compound & space group & case & method & remark & (0/+1) donor level above the valence band [eV] \\
\hline
Ta2Pd3Se8 & Pbam & Ce on Pd's site & ML-r2SCAN with HSE06 band edges & further charges may be stable & 0.93 \\
InBa$_{2}$SbO$_{6}$ & No. 225 & F$_{O}$ defect & ML-r2SCAN with HSE06 band edges & further charges may be stable & 2.59 \\
monoclinic strontium aluminate & - & Y$_{Sr}$ defect & ML-r2SCAN with HSE06 band edges & further charges may be stable & 5.49 \\
SnNa$_{3}$Sb$_{3}$ & No. 14 & Vac$_{Na}$ defect & ML-HSE06 & further charges may be stable & 0.10 \\
La2AlWN5 & P212121 & interstitial La & ML-r2SCAN with HSE06 band edges & further charges may be stable & 2.68 \\
NbBaO$_{2}$N & No. 123 & Cl$_{O}$ defect & ML-HSE06 & further charges may be stable & 1.26 \\
ordered Ba$_{0.5}$Sr$_{0.5}$O & No. 141 & Sr$_{Ba}$ defect & ML-r2SCAN with HSE06 band edges & further charges may be stable & 0.13 \\
LiNbO3 & R3c & interstitial H & ML-DD-RSH-CAM & further charges may be stable & 5.03 \\
GaAg$_{2}$BS$_{4}$ & No. 82 & S$_{Ga}$ defect & ML-HSE06 & further charges may be stable & 0.38 \\
Cd4ZnTe5 & R3m & Sc on Zn's site & ML-r2SCAN+rVV10 with HSE06 band edges & further charges may be stable & 1.51 \\
ScSbSe$_{3}$S & No. 2 & F$_{S}$ defect & ML-DD-RSH-CAM & further charges may be stable & 0.94 \\
CuLaTeS & No. 14 & F$_{Te}$ defect & ML-HSE06 & further charges may be stable & 1.05 \\